compound; symmetry; system; method; remark; result
Rb4IBr3; Cmmm; -; ML-r2SCAN + SOC; -; spin-orbit-induced spin splitting in the valence band 0.00 meV
C5H16Cl2O9P2Zn; P-1; -; ML-r2SCAN shifted to the HSE06 gap; -; direct absorption onset at α = 10 μm⁻¹ 7.23 eV
K2Rb2IrO4; P21/c; -; ML-r2SCAN; -; energy offset of the next same-spin conduction band 0.01 eV
silicon-arsenic-selenium glass (31 at.% Si, 27 at.% As and 42 at.% Se); -; -; ML-r2SCAN+rVV10; a learned potential made the glass; mean coordination 2.9
UCo2AgP2S8; P-1; -; ML-r2SCAN; -; r2SCAN-calculated gap in the absence of spin-orbit effects 0.69 eV
Ni2CaSn; Pmmn; -; ML-r2SCAN; -; minimum unscreened plasma energy over polarizations 1.93 eV
Ac3LaSc2Cr2S12; P-6m2; T/K = 300; ML-r2SCAN; -; wavenumber below which vibrational modes carry 90% of the heat current 174 1/cm
HoAsO4 (holmium arsenate); I41/amd; -; ML-r2SCAN shifted to the HSE06 gap; -; real part of the refractive index for E ∥ c at 589 nm 1.88
Ca6B2Te3As2P6; P-31m; at 300 K; ML-r2SCAN; -; wavenumber below which vibrational modes carry 50% of the heat current 49.8 1/cm
TiV3W4; Immm; -; ML-r2SCAN; -; energy of formation including the spin-orbit interaction -0.02 eV/atom
Sr2MoTeO8; P2/c; -; ML-r2SCAN; -; D_calc 4.99 g/cc
CsPmO2; R-3m; -; ML-HSE06; 4f moments left out; net magnetization 0.000 μB/atom